| crystal | space group | functional | remark | result |
|---|---|---|---|---|
| PdSn4/silicon(110) stack | - | ML-r2SCAN with HSE06 band edges | this method failed a lab check | electron Schottky barrier 0.70 eV |
| single-layer hafnium diselenide on a zirconium ditelluride electrode | - | ML-r2SCAN+rVV10 with HSE06 band edges | this method failed a lab check | electron Schottky barrier 0.31 eV |
| calcium metaantimonate (CaSb2O6) | #162 | ML-HSE06 | - | ε_inf 3.24 |
| Ti2SnO5 | #147 | ML-r2SCAN+rVV10 | - | shear modulus 31.4 GPa |
| V3Sb/germanium(100) stack | - | ML-r2SCAN with HSE06 band edges | this method failed a lab check | electron Schottky barrier 0.59 eV |
| NaCuGdO3 | #161 | ML-HSE06 | - | ε_inf 4.04 |
| tetragonal barium calcium tungstate (112)/hexagonal CaIn2P2(10-12) heterojunction, lattice match 2 | - | ML-r2SCAN+rVV10 with HSE06 band edges | - | valence band lineup (Ba2CaWO6 measured from CaIn2P2) -3.77 eV |
| Bi8Hf7NbTe20 | #8 | ML-r2SCAN+rVV10 | - | predicted E_g 0.04 eV |
| bilayer of Bi2SeTe2 | - | ML-r2SCAN+rVV10 | this method failed a lab check | reversible work of separation per unit interface area 0.296 J/m2 |
| (100) K2LiNpS4 surface | #10 | ML-r2SCAN+rVV10 | - | ionization energy 3.99 eV |
| LiLa2Tl3Ga4Se2 | #65 | ML-HSE06 | - | predicted E_g 0.00 eV |
| Sr3InGaSn2 | #139 | ML-r2SCAN | - | ΔE_f -0.65 eV per atom |
| (100) cubic Laves phase PrPt2 surface | - | ML-r2SCAN | - | E_vac − E_F 3.25 eV |
| Y0.5Bi0.5Al0.75Sc0.25O3/CaZr0.75Ti0.25O3 heterojunction on a (001) KTaO3 substrate | - | an ML model of a dielectric-dependent hybrid with spin–orbit coupling | this method failed a lab check | conduction band lineup (CaZr0.75Ti0.25O3 measured from Y0.5Bi0.5Al0.75Sc0.25O3) -0.21 eV |
| B2 HoMg(110)/ilmenite-type calcium stannate (01-12) interface | - | ML-r2SCAN+rVV10 with HSE06 band edges | this method failed a lab check; 4f levels left out | electron Schottky barrier 0.25 eV |
| Zr6Sc6N11 | #148 | ML-r2SCAN | - | B_0 228 GPa |